* Ag1 O8 Sr1 Te2 [P-1]: ML-r2SCAN longitudinal wave speed cL 4.44 km s⁻¹
* trigonal MgCl2(0001)/cubic CdS(100) stack: ML-r²SCAN+rVV10 with HSE06 band edges conduction band offset (MgCl2 relative to CdS) 1.78 eV
* Mo2 O9 Sb1 Sc1 [C2/c], vacant O site: ML-r²SCAN with HSE06 band edges (remark: further charges may be stable) (0/−1) thermodynamic transition level below the conduction band edge 0.45 eV
* N2 Ni1 Zr1 [I-42d]: ML-r2SCAN largest local moment 1.31 Bohr magnetons